# Neural-network predictions for materials that may not exist

[an ML model of a learned potential] amorphous Se-Si-Te (12 at.% Si and 12 at.% Te, balance Se): density (d) = 4.0 g/cm³
[ML-r²SCAN+rVV10] rhombohedral Nb3Ag4Pb (R-3m): shear modulus of elasticity = 31 GPa
[ML-r²SCAN+rVV10] (100)-oriented orthorhombic Al4InO surface (Cmcm): vacuum work function = 4.2 eV
[ML-r²SCAN+rVV10] monoclinic PbRu(PO4)2 (C2/m): shear modulus of elasticity = 47 GPa
[ML-r²SCAN+rVV10 with HSE06 band edges] P-6m2 MoP (0001) on P4/nmm LaCuOSe (101) (remark: this method failed a lab check): n-type Schottky barrier = 1.2 eV
[ML-DFT-HSE06] monoclinic H9C7NO3 (C2): optical dielectric constant = 2.6
[ML-DFT-r2SCAN] (103)-oriented tetragonal YGa2Ge surface (P4/mmm): vacuum work function = 3.8 eV
[ML-r²SCAN+rVV10 with HSE06 band edges] Fm-3m TiN (100) on P6_3/mmc WS2 (0001) (remark: this method failed a lab check): n-type Schottky barrier = 0.3 eV
[ML-r²SCAN+U, with HSE06's ε∞] monoclinic NiV2O6 (C2/m): low-frequency dielectric constant = 15
[ML-DFT-r2SCAN] TaSb5RuPt (P-6): B_0 = 120 GPa
[an ML model of the study of adsorption in HSE06 (starting from r²SCAN+rVV10's structures)] (001)-oriented tetragonal Li4Al3Cl10 surface (I4/mmm): DFT-HSE06 adsorption energy of atomic oxygen = 0.9 eV
[ML-DFT-r2SCAN] CaZr5ZnIn4Ge (P-3m1) (remark: without LO-TO splitting): ω_max(Γ) = 248 cm^-1
[ML-DFT-r2SCAN] TiGePtAu (Fm-3m), (100) surface: vacuum work function = 4.7 eV
[ML-r²SCAN with HSE06 band edges] ZrB12/Si (110) stack, with segregated In (remark: this method failed a lab check): n-type Schottky barrier = 0.4 eV
[ML-r²SCAN+rVV10] P4_2/ncm AuI (001)/P6_3/mmc Hf2S (0001) (remark: this method failed a lab check): ideal work of separation = 2.3 J m⁻²
[ML-DFT-r2SCAN] Pd7Ag (Fm-3m), neutral Ag vacancy, Ag-rich: formation enthalpy = 1.5 eV